Estimated by a model fitted to DFT

crystal; functional; work of separation [J/m²]
tetragonal pentatungsten trisilicide (110) on a tetragonal pentamolybdenum trisilicide (101) substrate; surrogate r2SCAN+rVV10; 4.6
tetragonal cobalt distannide (110) on a rutile iridium oxide (110) substrate; surrogate r2SCAN+rVV10; 2.26